| crystal | symmetry | case | functional | electron affinity [eV] |
|---|---|---|---|---|
| Ba2CaNi3O6 | Fmmm, No. 69 | (001) surface plane, from the bulk band edges | ML-r2SCAN | 0.04 |